# Properties predicted by machine learning for known or invented materials (not calculations)

We ran ML-r2SCAN on a learned potential's paths on S migration by the vacancy mechanism in Sc2S3 (Fddd) (charge: -2, path: the easiest) and found that its migration energy ΔEm is 1.7 eV.

When O migration by the vacancy mechanism in Y3GaO6 (Cmc21) (charge: -2, path: the easiest) is calculated with ML-r2SCAN on a learned potential's paths, the migration energy ΔEm is 0.8 eV.

We ran ML-r2SCAN on a learned potential's paths on barium diffusing interstitially in BaSc₄O₇ (Ccc2, orthorhombic) (ion charge: 2, path: the easiest) and found that its migration energy ΔEm is 1.2 eV.

When copper vacancy (V(Cu)) diffusion in CuScO₂ (copper scandium oxide) (R3̄m, rhombohedral) (ion charge: 1, path: the easiest) is calculated with ML-r2SCAN on a learned potential's paths, the migration energy ΔEm is 1.2 eV.

We ran ML-HSE06 on a learned potential's paths on copper vacancy (V(Cu)) diffusion in AcCuSe₂ (P2₁/c, monoclinic) (ion charge: 2, path: the easiest) and found that its migration energy ΔEm is 0.8 eV.

When fluorine diffusing interstitially in Ba₂Mn₂SSe₂F₂ (I4/mmm, tetragonal) (ion charge: -1, path: the easiest) is calculated with ML-r2SCAN on a learned potential's paths, the migration energy ΔEm is 0.3 eV.

When Mg migration by the interstitial mechanism in MgCN2 (I-42d) (charge: 2, path: the easiest) is calculated with ML-r2SCAN on a learned potential's paths, the migration energy ΔEm is 0.3 eV.

We ran ML-HSE06 on a learned potential's paths on oxygen vacancy (V(O)) diffusion in ZnO (zinc oxide) (P4/nmm, tetragonal) (ion charge: -2, path: the easiest) and found that its migration energy ΔEm is 1.2 eV.

When nickel diffusing interstitially in YNi₂Sn (P4̄3m, cubic) (path: the easiest) is calculated with ML-r2SCAN on a learned potential's paths, the migration energy ΔEm is 0.4 eV.

When beryllium diffusing interstitially in BeSe (beryllium selenide) (F4̄3m, cubic) (ion charge: 2, path: the easiest) is calculated with ML-r2SCAN on a learned potential's paths, the migration energy ΔEm is 0.6 eV.

We ran ML-r2SCAN on a learned potential's paths on silicon vacancy (V(Si)) diffusion in Ti₅Si₆ (Cmmm, orthorhombic) (path: the easiest) and found that its migration energy ΔEm is 0.5 eV.

We ran ML-r2SCAN on a learned potential's paths on In migration by the interstitial mechanism in In8SbAs7 (F-43m) (charge: 3, path: the easiest) and found that its migration energy ΔEm is 0.7 eV.